At the ML-r²SCAN+rVV10 with HSE06 band edges level, N_{Se} in Al2 Cu2 Se1 Te3 in C2 (remark: further charges may be stable) shows a (-/0) acceptor level above the valence band of 0.04 eV. At the ML-r2SCAN meta-GGA level, amorphous Al33Sc30S26Ti11 oxynitride with 25% N (remark: a learned potential made the glass) shows an estimated gap with tail states of 2.40 eV. According to an ML model of a dielectric-dependent hybrid+SOC, Ca0.5Pb0.5Zr0.25Ti0.75O3/Ca0.5Pb0.5Sn0.5Ti0.5O3 on PbZr0.5Sn0.5O3(001) (remark: this method failed a lab check) has a VBM of the first layer relative to the second layer of 0.18 eV. At the ML-r2SCAN meta-GGA level, Ta–As–Se glass (20 at.% Ta, 31 at.% As and 49 at.% Se) (remark: a learned potential made the glass) shows a DC dielectric constant of 14.6. According to ML-HSE06 hybrid DFT, Cu6 S8 Sn1 in Fm-3m has an estimated bandgap energy of 0.00 eV. At the ML-r2SCAN meta-GGA level, paired C-on-Nb and Nb-on-C antisites in C2 Nb1 V3 in Imma (charge: 0) shows an energy required to interchange two atoms on nearby lattice sites of 9.86 eV. At the ML-r²SCAN+rVV10 level, Ge–Te–Se–S glass (23 at.% Ge, 16 at.% Te, 37 at.% Se and 24 at.% S) (remark: a learned potential made the glass) shows a Young's modulus E of 14.6 GPa. At the ML-r2SCAN meta-GGA level, ZnIn2O4 in P4122 shows an ε(0) of 11.4. At the ML model of a dielectric-dependent hybrid+SOC level, the interface of strontium hafnate with LaAl0.5Sc0.5O3, pseudomorphic on LaAlO3(001) (remark: this method failed a lab check) shows a CBM of the second layer relative to the first layer of 0.48 eV. At the ML-r²SCAN+U level, the (111) surface of Sr2Ga3Fe7Ir3IO21 in Ibca (from the bulk band edges) shows a VBM depth below vacuum of 4.76 eV. At the ML-r2SCAN meta-GGA level, HgZnAsCl in Pna21 shows an effective mass of electrons of 0.236 mₑ. At the ML-r2SCAN meta-GGA level, MoRh on amorphous HfO2 with 7 O/nm² between them (remark: a learned potential made the glass) shows an unrelaxed interfacial separation energy per unit area of 2.61 J/m^2. According to ML-r²SCAN+rVV10, Rb2LiCuCl6 in P1 has a directionally averaged lattice thermal conductivity κl at 300 K for a monoisotopic composition (Peierls–Boltzmann equation, r2SCAN) of 0.54 W/m·K. At the ML-r2SCAN meta-GGA level, a Sr5Si3 contact on gallium nitride (0001) shows a γ_int of 0.96 J/m^2. At the ML-r2SCAN meta-GGA level, In5 La6 Zn1 in Cmmm shows an intraband plasma frequency of 2.85 eV. At the ML-r²SCAN+rVV10 with HSE06 band edges level, Pb on Bi's site in LaBi3Te6 in P21/m (in the growth that favours it most) (remark: further charges may be stable) shows a formation energy for EF in the middle of the band gap of 0.08 eV.